Surrogate-model predictions

{"formula": "Pm-3n Mo3Ga(111) on Imma Ca3GeO(110)", "xc": "ML-r2SCAN+rVV10", "remark": "this method failed a lab check: work of separation", "interface separation energy [J m-2]": 2.1}
{"formula": "full-Heusler Co2MnSn(110)/tetragonal lead titanate (100)", "xc": "ML-r2SCAN+rVV10", "remark": "this method failed a lab check: work of separation", "interface separation energy [J m-2]": 1.7}
{"formula": "I4/mmm Mn3Ga(001) on C2/c BiVO4(010)", "xc": "ML-r2SCAN+rVV10", "remark": "this method failed a lab check: work of separation", "interface separation energy [J m-2]": 2.2}
{"formula": "hexagonal titanium(10-11)/hexagonal yttrium disilicide (10-11)", "xc": "ML-r2SCAN+rVV10", "interface separation energy [J m-2]": 3.4}
{"formula": "monoclinic zirconium tritelluride (001)/tetragonal germanium dioxide (110)", "xc": "ML-r2SCAN+rVV10", "remark": "this method failed a lab check: work of separation", "interface separation energy [J m-2]": 0.3}
{"formula": "body-centered cubic sodium(110)/tetragonal zinc tin arsenide (110)", "xc": "ML-r2SCAN+rVV10", "remark": "this method failed a lab check: work of separation", "interface separation energy [J m-2]": 1.3}
{"formula": "rock-salt niobium nitride (100)/rhombohedral molybdenum diboride (01-12)", "xc": "ML-r2SCAN+rVV10", "interface separation energy [J m-2]": 3}
{"formula": "cubic vanadium dihydride (111)/body-centered cubic niobium(111)", "xc": "ML-r2SCAN+rVV10", "interface separation energy [J m-2]": 3.2}
{"formula": "interface between copper(111) and Ta-terminated tantalum diboride (0001)", "xc": "ML-r2SCAN+rVV10", "remark": "this method has passed no lab check, and failed one on pairs that react", "work of interfacial separation per unit area [J m-2]": 4.4}
{"formula": "Fm-3m NaBr(100) on P-4m2 InGaP2(001) [zincblende (100)]", "xc": "ML-r2SCAN+rVV10", "interface separation energy [J m-2]": 0.5}
{"formula": "P-6m2 WC(10-10) on P-421c Pd4S(100)", "xc": "ML-r2SCAN+rVV10", "interface separation energy [J m-2]": 3.5}
{"formula": "I4/mmm MoSi2(001) on Fm-3m LiCl(100)", "xc": "ML-r2SCAN+rVV10", "remark": "this method failed a lab check: work of separation", "interface separation energy [J m-2]": 0.3}
{"formula": "face-centered cubic aluminum(100)/tetragonal zirconium trialuminide (101)", "xc": "ML-r2SCAN+rVV10", "interface separation energy [J m-2]": 2.5}
{"formula": "rhombohedral gallium borate (10-14)/orthorhombic dicalcium silicide (100)", "xc": "ML-r2SCAN+rVV10", "interface separation energy [J m-2]": 1.1}
{"formula": "rhombohedral antimony telluride (0001)/trigonal CaMg2Bi2(0001)", "xc": "ML-r2SCAN+rVV10", "interface separation energy [J m-2]": 0.4}
{"formula": "interface between strontium(001) and molybdenum mononitride (10−10)", "xc": "ML-r2SCAN+rVV10", "remark": "this method has passed no lab check, and failed one on pairs that react", "work of interfacial separation per unit area [J m-2]": 1.9}